# Values estimated by a neural network for known or invented materials (not first-principles results)

1. AlB2P3 [P21]: ML-HSEsol static dielectric constant 10.0
2. Sc5Si3C [P41]: ML-r²SCAN+rVV10 estimated energy gap 0.00 eV
3. P63mc MoN(10-10) on I-42d CuInTe2(110): ML-r²SCAN+rVV10 (remark: this method failed a lab check) work of separation W_sep 1.31 J/m^2
4. bismuth copper oxide BiCu4O4 [P4/mmm], (100) surface: ML-r2SCAN specific surface energy 0.55 J/m^2
5. crystalline MoTiC2/amorphous Al2O3 interface: ML-r2SCAN (remark: a learned potential made the glass) unrelaxed interfacial separation energy per unit area 0.94 J/m^2
6. potassium aluminum oxide K2Al3O8 [P4bm], at T = 300 K: ML-r²SCAN+U lattice contribution to thermal conductivity in the isotopically pure limit 1.75 W m-1 K-1
7. Zr5Ta9SbS7 [Pmmm]: ML-vdW-DF3-opt2 estimated energy gap 0.00 eV
8. crystalline Ti3AlC4 on amorphous HfO2 with 4.5 O/nm² between them: ML-r2SCAN (remark: a learned potential made the glass) unrelaxed interfacial separation energy per unit area 3.92 J/m^2
9. YAsO4 [I41/amd]: ML-r2SCAN shear modulus 60 GPa
10. barium tin telluride Ba5SnTe6 [C2/m], Nb_Te center, growth conditions most conducive to defect formation: ML-r²SCAN+rVV10 with HSE06 band edges (remark: further charges may be stable) energy of defect formation with the Fermi level at the gap centre 4.64 eV
11. Ba2Nb2O7 [Cmc21], Ru on Nb's site, in the growth that favours it most: ML-r²SCAN with HSE06 band edges (remark: further charges may be stable) energy of defect formation with the Fermi level at the gap centre 0.21 eV
12. Cs2CdTe2 [P42/mcm]: ML-r²SCAN+rVV10, quasi-harmonic to first order average linear CTE at 300 K (r2SCAN) 24.2 ppm/K